Surrogate-model predictions

surrogate r2SCAN+rVV10 predicts that P63/mcm Y5Ge3(10-10) on Cmcm YBO3(100) (remark: this method failed a lab check: work of separation) has a work of separation of 1.9 J/m^2. surrogate r2SCAN+rVV10 predicts that LaB₆(111) [Pm3̄m] on an Ag(110) [Fm3̄m] substrate has a work of separation of 1.4 J/m^2. surrogate r2SCAN+rVV10 predicts that Cmcm NbB(010) on P63mc AlN(10-10) (remark: this method failed a lab check: work of separation) has a work of separation of 3 J/m^2. surrogate r2SCAN+rVV10 gives GaN(101̄0) [P6₃mc] on a GeO₂(101) [P4₂/mnm] substrate a work of separation of 1 J/m^2. surrogate r2SCAN+rVV10 predicts that P63/mcm Sc5Si3(10-10) on Pbam Bi2Al4O9(010) (remark: this method failed a lab check: work of separation) has a work of separation of 2.7 J/m^2. surrogate r2SCAN+rVV10 gives the LaGaO₃(010)–In(101) interface (remark: this method failed a lab check: a work of adhesion's change between two substrates) a work of separation of 1.6 J/m^2. surrogate r2SCAN+rVV10 gives ZrS(001) [P4/nmm] on a TeO₃(011̄2) [R3̄c] substrate (remark: this method failed a lab check: work of separation) a work of separation of 3.7 J/m^2. surrogate r2SCAN+rVV10 predicts that Sc₂C(011̄1) [P3̄m1] on a TiAl(110) [P4/mmm] substrate has a work of separation of 2.3 J/m^2. surrogate r2SCAN+rVV10 gives LuMg(110) [Pm3̄m] on a SnTe(100) [Fm3̄m] substrate (remark: this method failed a lab check: work of separation) a work of separation of 1.8 J/m^2. surrogate r2SCAN+rVV10 predicts that the Sr-terminated SrZrO₃(101)–CuAu(101) interface (remark: this method failed a lab check: a work of adhesion's change between two substrates) has a work of separation of 0.9 J/m^2. surrogate r2SCAN+rVV10 predicts that P-43m Cu3TaSe4(100) on F-43m GaAs(100) has a work of separation of 1 J/m^2. surrogate r2SCAN+rVV10 predicts that PbZrO₃(001) [Pbam] on a CdSnAs₂(100) [I4̄2d] substrate has a work of separation of 0.5 J/m^2. surrogate r2SCAN+rVV10 predicts that Pnma PtSi(100) on R3m Sb2TeSe2(0001) (remark: this method failed a lab check: work of separation) has a work of separation of 0.6 J/m^2. surrogate r2SCAN+rVV10 predicts that AlB₂(0001) [P6/mmm] on a TlErS₂(0001) [R3̄m] substrate (remark: this method failed a lab check: work of separation) has a work of separation of 0.4 J/m^2. surrogate r2SCAN+rVV10 predicts that P63/mcm Sc5Ge3(10-10) on Fm-3m Cu(110) has a work of separation of 2.9 J/m^2. surrogate r2SCAN+rVV10 predicts that I-42m Cu2ZnGeS4(001) on I-42m Cu2WS4(001) has a work of separation of 0.6 J/m^2. surrogate r2SCAN+rVV10 gives TaO₂(101) [P4₂/mnm] on a PtSn₂(110) [Fm3̄m] substrate a work of separation of 1.2 J/m^2. surrogate r2SCAN+rVV10 gives VNi₃(001) [I4/mmm] on an Au(110) [Fm3̄m] substrate a work of separation of 3.4 J/m^2. surrogate r2SCAN+rVV10 gives WN(0001) [P6̄m2] on a K₂Pt(110) [Fm3̄m] substrate (remark: this method failed a lab check: work of separation) a work of separation of 2.1 J/m^2. surrogate r2SCAN+rVV10 predicts that Mo₅Si₃(110) [I4/mcm] on a Ta₅Si₃(110) [I4/mcm] substrate has a work of separation of 5.9 J/m^2. surrogate r2SCAN+rVV10 predicts that Fm-3m Ir(111) on Fd-3m LiGa(100) has a work of separation of 3.4 J/m^2. surrogate r2SCAN+rVV10 gives YRh₂(110) [Fd3̄m] on a ZrO₂(110) [Fm3̄m] substrate (remark: this method failed a lab check: work of separation) a work of separation of 2.4 J/m^2. surrogate r2SCAN+rVV10 gives YH₂(111) [Fm3̄m] on a Li₃Sb(111) [Fm3̄m] substrate (remark: this method failed a lab check: work of separation) a work of separation of 0.8 J/m^2. surrogate r2SCAN+rVV10 predicts that B₁₃C₂(011̄2) [R3̄m] on a WS₂(0001) [P6₃/mmc] substrate (remark: this method failed a lab check: work of separation) has a work of separation of 0.6 J/m^2. surrogate r2SCAN+rVV10 predicts that TaC(100) [Fm3̄m] on a BAs(100) [F4̄3m] substrate (remark: this method failed a lab check: work of separation) has a work of separation of 1.7 J/m^2. surrogate r2SCAN+rVV10 gives Pd(110) [Fm3̄m] on a LaAlO₃(101̄4) [R3̄c] substrate (remark: this method failed a lab check: work of separation) a work of separation of 1.6 J/m^2. surrogate r2SCAN+rVV10 gives NaCl(100) [Fm3̄m] on a ScN(100) [Fm3̄m] substrate a work of separation of 0.3 J/m^2. surrogate r2SCAN+rVV10 gives Pm-3m Pd3Sn(110) on F-43m YNiBi(110) (remark: this method failed a lab check: work of separation) a work of separation of 2.6 J/m^2. surrogate r2SCAN+rVV10 gives Sb(0001) [R3̄m] on a Sn(100) [I4₁/amd] substrate a work of separation of 0.5 J/m^2. surrogate r2SCAN+rVV10 gives Fd-3m MgAl2O4(100) on Fm-3m RbF(100) a work of separation of 0.9 J/m^2. surrogate r2SCAN+rVV10 gives Cmcm YGe3(010) on C2/m Ni3Sn4(001) a work of separation of 2.2 J/m^2. surrogate r2SCAN+rVV10 predicts that Ru(101̄0) [P6₃/mmc] on an IrF₃(011̄2) [R3̄c] substrate (remark: this method failed a lab check: work of separation) has a work of separation of 1.8 J/m^2.